Approximate values from a learned model for materials that may not exist.

Formula  Method  Remark  n-type Schottky barrier [eV]
CuSe₂(010)/InSb(110)  ML-r2SCAN+rVV10 with HSE06 band edges  this method failed a lab check  -0.02
V₂AlC(0001)/LaVO₄(001)  ML-r2SCAN+rVV10 with HSE06 band edges  this method failed a lab check  0.81
Fddd TiSi2(111) on Pnma GeS(100), fit 2  ML-r2SCAN+rVV10 with HSE06 band edges  this method failed a lab check  0.94
LaZn(111)/hexagonal MoTe₂(0001)  ML-r2SCAN+rVV10 with HSE06 band edges  this method failed a lab check  0.31
Ni₂Si(101)/SrMg₂N₂(0001)  ML-r2SCAN+rVV10 with HSE06 band edges  this method failed a lab check  1.67
I-4 Ni3P(110) on Fm-3m ZrO2(111)  ML-r2SCAN+rVV10 with HSE06 band edges  this method failed a lab check  1.51
Nb₂B₃(010)/SrF₂(111), fit 2  ML-r2SCAN+rVV10 with HSE06 band edges  this method failed a lab check  1.77
Cmcm YGe(010) on Pn-3m Cu2O(110)  ML-r2SCAN+rVV10 with HSE06 band edges  this method failed a lab check  0.54
I41/amd Sn(101) on Fd-3m MgSc2S4(110)  ML-r2SCAN+rVV10 with HSE06 band edges  this method failed a lab check  0.41
TbAs(100)/In₂Ge₂O₇(110)  ML-r2SCAN+rVV10 with HSE06 band edges  this method failed a lab check; 4f levels left out  0.04
TiC(100)/Sr₃SiO₅(101)  ML-r2SCAN+rVV10 with HSE06 band edges  this method failed a lab check  2.76
TiIr₃(100)/Co₃O₄(100), fit 2  ML-r2SCAN+rVV10 with HSE06 band edges  this method failed a lab check  1.45
Ta₂AlC(0001)/Ba₂ZrS₄(001)  ML-r2SCAN+rVV10 with HSE06 band edges  this method failed a lab check  -1.04
Hf(0001)/AlGaAs₂(100) [zincblende (110)]  ML-r2SCAN+rVV10 with HSE06 band edges  this method failed a lab check  0.66
Gd₂BiO₂(001)/BaZrN₂(001)  ML-r2SCAN+rVV10 with HSE06 band edges  this method failed a lab check; 4f levels left out  0.25
Nb₃Sn(111)/cubic CuI(110)  ML-r2SCAN+rVV10 with HSE06 band edges  this method failed a lab check  1.46
TaS₂(0001)/RuSi(100), fit 2  ML-r2SCAN+rVV10 with HSE06 band edges  this method failed a lab check  0.37
NbAs(001)/BeTe(100)  ML-r2SCAN+rVV10 with HSE06 band edges  this method failed a lab check  1.66
Pm-3n V3Sn(110) on P63mc ZnO(0001)A  ML-r2SCAN+rVV10 with HSE06 band edges  this method failed a lab check  0.06
LaNi₂(111)/Bi₄Ge₃O₁₂(110)  ML-r2SCAN+rVV10 with HSE06 band edges  this method failed a lab check  1.38
P6322 Ni3N(0001) on P63/mmc WS2(0001)  ML-r2SCAN+rVV10 with HSE06 band edges  this method failed a lab check  0.70
Ta₄N₅(001)/Ba₃P₄(110)  ML-r2SCAN+rVV10 with HSE06 band edges  this method failed a lab check  0.22
CuAu₃(100)/MgAs₂(001) [P4₃2₁2]  ML-r2SCAN+rVV10 with HSE06 band edges  this method failed a lab check  0.76
Sb₂Te(0001)/PbTe(111)  ML-r2SCAN+rVV10 with HSE06 band edges  this method failed a lab check  0.23